Estimates for ideal, clean interfaces

Pm-3m LaZn (110) on Pca2_1 HfO2 (110) by ML-predicted r2SCAN+rVV10 (remark: this method failed a lab check: work of separation) → work per unit area to separate the interface into two free surfaces 2.74 J/m²
Pnma SrNbO3 (100) on P4/mmm NbIr (100) by ML-predicted r2SCAN+rVV10 → work per unit area to separate the interface into two free surfaces 3.45 J/m²
Cmc2_1 WP2 (111) on Fm-3m NiSi2 (111) by ML-predicted r2SCAN+rVV10 → work per unit area to separate the interface into two free surfaces 2.14 J/m²
Pm-3m MgAg (110) on I4/mcm CuAl2 (211) by ML-predicted r2SCAN+rVV10 → work per unit area to separate the interface into two free surfaces 2.08 J/m²
Fm-3m HgF2 (100) on Cmm2 V2MoO8 (010) by ML-predicted r2SCAN+rVV10 → work per unit area to separate the interface into two free surfaces 0.9 J/m²
Im-3m Na(110) on Ibam Na3AgO2(110) by ML-predicted r2SCAN+rVV10 (remark: this method failed a lab check: work of separation) → work per unit area to separate the interface into two free surfaces 0.77 J/m²
Cmc2_1 WP2 (010) on Pm-3m LiTl (100) by ML-predicted r2SCAN+rVV10 → work per unit area to separate the interface into two free surfaces 1.62 J/m²
P6_3/mmc Ti2AlN (0001) on P4/mmm TiAlN2 (001) [rock salt (100)] by ML-predicted r2SCAN+rVV10 → work per unit area to separate the interface into two free surfaces 3.2 J/m²
Fm-3m Au (100) on P-3m1 CaMg2Bi2 (0001) by ML-predicted r2SCAN+rVV10 (remark: this method failed a lab check: work of separation) → work per unit area to separate the interface into two free surfaces 1.63 J/m²
P6/mmm TaB2 (10-11) on P4_2/mnm CoGa3 (111) by ML-predicted r2SCAN+rVV10 → work per unit area to separate the interface into two free surfaces 2.24 J/m²
Pm-3m ScPd3(110) on P4/mmm NbIr(101) by ML-predicted r2SCAN+rVV10 → work per unit area to separate the interface into two free surfaces 3.67 J/m²
Co (0001) on a MnP-type PtSi (210) substrate by ML-predicted r2SCAN+rVV10 (remark: this method has passed no lab check, and failed one on pairs that react) → reversible work per unit area to separate the interface into two free surfaces 2.89 J/m²
P-62m TaN(10-10) on P42/ncm AuBr(001) by ML-predicted r2SCAN+rVV10 (remark: this method failed a lab check: work of separation) → work per unit area to separate the interface into two free surfaces 1.39 J/m²
R-3m MoB2 (10-14) on Cmcm NiB (110) by ML-predicted r2SCAN+rVV10 → work per unit area to separate the interface into two free surfaces 4.1 J/m²
I-42d MgSiAs2 (100) on P6_3/mmc K3Sb (0001) by ML-predicted r2SCAN+rVV10 → work per unit area to separate the interface into two free surfaces 1.13 J/m²
F-43m ZnTe (110) on Pnma NaMgF3 (001) by ML-predicted r2SCAN+rVV10 → work per unit area to separate the interface into two free surfaces 0.27 J/m²